formula; symmetry; system; method; remark; result
CaTi2O4(001) [Cmcm] on an Ag2ZnSiS4(010) [Pc] substrate; -; -; ML-r2SCAN+rVV10 with HSE06 band edges; this method failed a lab check; n-type Schottky barrier height 0.6 eV
Cu3V; P63/mmc; -; ML-r2SCAN; -; ρ(300 K) 39 μΩ-cm
RbMg2InSe4; Cm; -; ML-r2SCAN+rVV10; -; electron effective mass m* 0.25 m_0
Ti3AlB4C2; P63/mmc; (10-17) surface; ML-r2SCAN; -; surface formation energy 2.6 J m-2
ScRu on H-terminated diamond(001); -; -; ML-r2SCAN with HSE06 band edges; this method failed a lab check; n-type Schottky barrier height 4.2 eV
As32Ge12In16Te40 glass; -; -; ML-r2SCAN+rVV10; a learned potential made the glass; energy of formation ΔEf 0.0 eV atom⁻¹
CsMgNpTe3; Cmcm; -; ML-r2SCAN+rVV10; -; effective hole mass 1.1 m_0
In2Ag2SbAu; Pm; neutral Sb vacancy (VSb), Sb-rich limit; ML-r2SCAN; -; E_form 1.1 eV